Estimates for ideal, clean interfaces

When a film of tungsten disilicide (101) [I4/mmm] on PrHg(111) [Pm-3m] is calculated with estimated r2SCAN+rVV10, the work of separation W_sep is 2.49 J m⁻².
When a film of argon(100) [Fm-3m] on germanium telluride (100) [Fm-3m] is calculated with estimated r2SCAN+rVV10, the work of separation W_sep is 0.14 J m⁻².
When a film of tungsten disilicide (101) [I4/mmm] on nickel arsenide (10-11) [P63/mmc] is calculated with estimated r2SCAN+rVV10, the work of separation W_sep is 2.6 J m⁻².
We ran estimated r2SCAN+rVV10 on a film of yttrium dodecaboride (100) [Fm-3m] on LaCuO3(11-20) [R-3c] and found that its work of separation W_sep is 3.19 J m⁻².
We ran estimated r2SCAN+rVV10 on a film of Ir3Si(001) [I4/mcm] on indium(001) [I4/mmm] and found that its work of separation W_sep is 3.28 J m⁻².
When a film of dicobalt boride (101) [I4/mcm] on yttrium diboride (10-10) [P6/mmm] is calculated with estimated r2SCAN+rVV10, the work of separation W_sep is 5.71 J m⁻².
When a film of Li2PdO2(001) [Immm] on magnesium aluminate (100) [Fd-3m] is calculated with estimated r2SCAN+rVV10, the work of separation W_sep is 1.82 J m⁻².
When Fm-3m TbTe(100) on Pm-3m HfRu(100) is calculated with estimated r2SCAN+rVV10, the work of separation W_sep is 2.38 J m⁻².
When a film of scandium monosulfide (100) [Fm-3m] on ditungsten carbide (111) [Pbcn] is calculated with estimated r2SCAN+rVV10, the work of separation W_sep is 2.49 J m⁻².
We ran estimated r2SCAN+rVV10 on a film of Ti2GaN(0001) [P63/mmc] on thorium(111) [Fm-3m] and found that its work of separation W_sep is 3.12 J m⁻².
We ran estimated r2SCAN+rVV10 on P4/mbm Hf3Si2(100) on I-42d SiO2(100) (remark: this method failed a lab check: work of separation) and found that its work of separation W_sep is 2.97 J m⁻².
When a film of MgAg(110) [Pm-3m] on nickel monoboride (111) [Cmcm] is calculated with estimated r2SCAN+rVV10, the work of separation W_sep is 2.33 J m⁻².
We ran estimated r2SCAN+rVV10 on a film of cobalt monoboride (110) [Pnma] on cadmium sulfide (100) [F-43m] (remark: this method failed a lab check: work of separation) and found that its work of separation W_sep is 2.14 J m⁻².
When a film of Nb3S4(10-10) [P63/m] on MgSe2(100) [Pa-3] is calculated with estimated r2SCAN+rVV10 (remark: this method failed a lab check: work of separation), the work of separation W_sep is 1.43 J m⁻².
We ran estimated r2SCAN+rVV10 on a film of tungsten ditelluride (001) [Pmn21] on cadmium selenide (10-10) [P63mc] (remark: this method failed a lab check: work of separation) and found that its work of separation W_sep is 0.25 J m⁻².
We ran estimated r2SCAN+rVV10 on a film of LaCd(100) [Pm-3m] on Hf3Te2(001) [I4/mmm] and found that its work of separation W_sep is 1.3 J m⁻².
We ran estimated r2SCAN+rVV10 on a film of dititanium carbide (100) [Fd-3m] on barium orthoplumbate (001) [I4/mmm] (remark: this method failed a lab check: work of separation) and found that its work of separation W_sep is 3.83 J m⁻².
We ran estimated r2SCAN+rVV10 on a film of trinickel diselenide (10-11) [R32] on HfRu(100) [Pm-3m] and found that its work of separation W_sep is 3.23 J m⁻².
We ran estimated r2SCAN+rVV10 on a film of cesium lead fluoride (110) [Pm-3m] on SrBi2O4(100) [C2/m] and found that its work of separation W_sep is 0.22 J m⁻².
When Pnma LaGaO3(100) on R-3 MgTiO3(01-12) is calculated with estimated r2SCAN+rVV10, the work of separation W_sep is 1.21 J m⁻².
When a film of palladium monogermanide (011) [Pnma] on thallium hexachloroplatinate (111) [Fm-3m] is calculated with estimated r2SCAN+rVV10 (remark: this method failed a lab check: work of separation), the work of separation W_sep is 0.63 J m⁻².
We ran estimated r2SCAN+rVV10 on a film of YIr2(110) [Fd-3m] on tantalum diboride (10-12) [P6/mmm] and found that its work of separation W_sep is 4.27 J m⁻².
When P63mc Ru7B3(10-10) on P63mc MgTe(10-10) is calculated with estimated r2SCAN+rVV10 (remark: this method failed a lab check: work of separation), the work of separation W_sep is 2.05 J m⁻².
When I41/amd TbAsO4(100) on Pm-3m KHgF3(110) is calculated with estimated r2SCAN+rVV10, the work of separation W_sep is 1.16 J m⁻².